Properties predicted by machine learning (not simulated directly).

With ML-RPBE, we obtain for the (1 1 1) surface plane of tetragonal MgNbAu2 [P4/mmm, #123] a H adsorption energy (RPBE) of -0.43 eV. With ML-r2SCAN+rVV10, we obtain for amorphous Ga21As6Te73 (remark: a learned potential made the glass) a mass density (ρ) of 5.45 g cm⁻³. With ML-G0W0 with spin-orbit coupling, we obtain for monoclinic BaMn3S4 [Cc, #9] a predicted band gap Eg of 2.96 eV. With ML-r2SCAN+rVV10, we obtain for the (10-12) surface plane of hexagonal BaCu2 [P6/mmm, #191] a surface energy per unit area of 0.83 J/m^2. Calculations on 1L-α-In2Se3 (tetrahedral In down) contacted by HfN (100) with ML-r2SCAN+rVV10 yield a rigid work of separation of 2.12 J/m^2. With ML-HSE06 hybrid DFT, we obtain for melt-quenched amorphous tantalum silicon lanthanum oxide (Si/(Ta+Si+La) = 0.31, La/(Ta+Si+La) = 0.18) (remark: a learned potential made the glass) a predicted E_gap (incl. tail states) of 5.02 eV. With ML-r2SCAN+U and HSE06, we obtain for triclinic C5H6N2NiO6 [P-1, #2] an electronic dielectric constant of 2.78. Calculations on orthorhombic Pd3Al2 [Pnma, #62] with ML-r2SCAN meta-GGA yield a compression modulus of 167 GPa. Calculations on 1L-WSSe (S side down) contacted by ZrSiS with ML-r2SCAN+rVV10 yield a rigid work of separation of 0.30 J/m^2. With ML-r2SCAN+rVV10, we obtain for I4/mmm In(001) on P21/c Ca3WO6(010) (remark: this method failed a lab check) a work of separation of 0.67 J/m^2. Calculations on melt-quenched amorphous aluminum zirconium oxide (Al0.83Zr0.17O1.585) with ML-r2SCAN+rVV10 (remark: a learned potential made the glass) yield a Young's modulus of 155 GPa. With ML-HSE06 with spin–orbit coupling, we obtain for the GaAs1−xPx (x = 0.8125)/AlP heterojunction, coherently strained to (110)-oriented ZnSe (remark: this method failed a lab check) an Ec(AlP) - Ec(GaAs0.1875P0.8125) of -0.37 eV.